Surrogate-model predictions

Task: estimate the ML-estimated HSE06 hybrid DFT result for the K–Sn complex (K_i–Sn_C) in 4H-silicon carbide (P6_3mc, #186) (remark: shallow levels aren't counted).
Answer: (2+/+) charge transition level above the VBM 0.28 eV

Task: estimate the surrogate HSE06 hybrid DFT result for the C–B complex (C_O–B_Al) in corundum (alumina) (remark: shallow levels aren't counted).
Answer: (0/-) charge transition level above the VBM 3.94 eV